Estimated by a model fitted to DFT

beta-Si3N4, P on Si's site next to interstitial C by estimated HSE06 → binding energy (positive if they attract) (P_Si(+1) + C_i(+1) → P_Si–C_i(+2)) -0.45 eV
polar orthorhombic HfO2 (Pca21), As_Hf-H_i complex by estimated HSE06 (remark: shallow levels aren't counted) → transition level above valence band (+2/0) 3.1 eV
rock-salt MgO, nearest-neighbour configuration of the As-on-Mg substitution and one Li atom in place of a host Mg atom by ML-estimated HSE06 (remark: shallow levels aren't counted) → +2/+1 level relative to the VBM 2.52 eV
orthorhombic NiSi, F atom at an interstitial site by ML-r2SCAN → migration energy 0.54 eV
hexagonal La2O3, complex of C on the O sublattice and a single Ti atom replacing La at nearest-neighbour separation by ML-predicted HSE06 (remark: shallow levels aren't counted) → transition level above valence band (+3/+1) 3.07 eV
ZrSiO4, Bi interstitial carrying total charge +1, zircon-type by ML-predicted r2SCAN → migration enthalpy 0.42 eV
crystalline InGaZnO4, with Ga and Zn ordered in rows, tin at an indium site next to titanium substituting for gallium by surrogate HSE06 → binding energy, neutral complex from neutral partners -0.28 eV
HfZrO4 (Pc), complex of aluminum on the zirconium site and a S_O substitution, an ordered alloy by ML-predicted HSE06 → complex binding energy for total charge +3 2.89 eV
hexagonal GaN, first-neighbour pair formed by an extra Cr atom between lattice sites and Re on the Ga sublattice by ML-estimated HSE06 → binding energy (positive if they attract) (Re_Ga(+2) + Cr_i(+2) → Re_Ga–Cr_i(+4)) -1.57 eV
cubic Y2O3 (Ia-3), Ca_Y-Co_i complex by surrogate HSE06 (remark: shallow levels aren't counted) → (0/-1) level measured from the valence band maximum 4.56 eV
CaF2 (Fm-3m), As substituting Ca and migrating via a Ca vacancy [-1], fluorite-type by ML-estimated r2SCAN → migration barrier 1.86 eV
diamond, P substituting for C with one H atom in an interstitial position as its nearest neighbour by ML-estimated HSE06 (remark: shallow levels aren't counted) → (+1/0) level measured from the valence band maximum 2.22 eV
cubic BAs (F-43m), Mo occupying one B site in the first coordination shell of the V_As defect by estimated HSE06 → binding energy (attraction positive) for Mo_B(+1) + v_As(+1) → Mo_B–v_As(+2) 2.36 eV
hexagonal BN, single W atom replacing B with Ca occupying one B site as its nearest neighbour by estimated HSE06 → binding energy of the -1 complex 0.83 eV
germanium, nearest-neighbor pair of Te in place of one Ge atom and an In_Ge substitution by ML-predicted HSE06 → binding energy (Fermi level at mid-gap) 0.89 eV
bixbyite In2O3, Al atom occupying an In site paired with a Be_In substitution by estimated HSE06 (remark: shallow levels aren't counted) → +2/+1 level, VBM-referenced 0.49 eV
NiSi2 (Fm-3m), Br hopping via vacancies, fluorite-type, on Si's site, paired with a vacancy of Si by estimated r2SCAN → migration enthalpy 1.56 eV
SiC (F-43m), mobile interstitial P with charge 0, 3C by ML-estimated HSE06 → long-range migration barrier 1.63 eV
m-ZrO2, Ba_Zr-Sr_Zr pair by estimated HSE06 → energy released by the reaction Ba_Zr(-2) + Sr_Zr(-2) → Ba_Zr–Sr_Zr(-4) -0.33 eV
Sc2O3 (Ia-3), Br migration by the interstitial mechanism, bixbyite, charge +1 by estimated r2SCAN → migration barrier 1.36 eV
α-Al2O3, complex of P on the O sublattice and interstitial H at nearest-neighbour separation by ML-predicted HSE06 (remark: shallow levels aren't counted) → E_C − ε(0/-2) 1.35 eV
wurtzite AlN, La at a site normally held by Al and the Mg_Al substitutional defect on neighbouring sites by ML-HSE06 (remark: shallow levels aren't counted) → transition level for +1/0 relative to the VBM 0.48 eV
diamond cubic Si (Fd-3m), Te_Si substitution paired with interstitial Na by estimated HSE06 (remark: shallow levels aren't counted) → transition level above valence band (+2/+1) 0.36 eV
wurtzite ZnO, complex of Be on the Zn site and N on the O site by surrogate HSE06 (remark: shallow levels aren't counted) → position of the +3/0 level above the VBM 0.78 eV
zinc-blende ZnSe (F-43m), substitutional As on the Se site and Fe occupying one Zn site side by side by surrogate HSE06 → charge-conserving binding energy for As_Se(0) + Fe_Zn(0) → As_Se–Fe_Zn(0) 0.6 eV
zinc-blende InP, Cd substituting for In next to Ta on the In sublattice by surrogate HSE06 → neutral complex dissociation energy 1.55 eV
litharge-type SnO, Li_Sn substitutional defect in the first coordination shell of a single Ag atom replacing Sn by surrogate HSE06 → defect-pair binding energy for Ag_Sn(0) + Li_Sn(-1) → Ag_Sn–Li_Sn(-1) 0.19 eV
α-quartz SiO2, Ba on the Si site paired with a Ga atom occupying a Si site by estimated HSE06 (remark: shallow levels aren't counted) → -1/-2 level below the conduction band minimum 4.09 eV
rhombohedral LaAlO3, Cu_Al-Mg_Al complex by surrogate HSE06 → binding energy in the neutral charge state 0.5 eV
zinc-blende ZnTe, Ga on Zn's site next to Te on Zn's site by ML-estimated HSE06 → stabilization energy of the pair in Ga_Zn(+1) + Te_Zn(+1) → Ga_Zn–Te_Zn(+2) -0.13 eV
ZnS (F-43m), mobile interstitial Pt with charge 0, zinc-blende by surrogate r2SCAN → long-range migration barrier 0.8 eV
rutile germanium dioxide, silicon incorporated on the germanium sublattice adjacent to an interstitial vanadium atom by surrogate HSE → E$_{b}$ (Si$_{Ge}^{0}$ + vanadium$_{i}^{2+}$ → (Si$_{Ge}$-vanadium$_{i}$)$^{2+}$, positive means attraction) 0.23 eV